# Properties predicted by machine learning (not calculations)

compound, symmetry, functional, me* [m₀]
CdLi6Mg2S12Si3, P21, ML-r²SCAN, 0.75